A fitted model's guesses (not first-principles results):

formula, symmetry, functional, max. atomic moment [Bohr magnetons]
triclinic IrO5Ru, "P-1, #2", ML-r²SCAN+rVV10, 0.62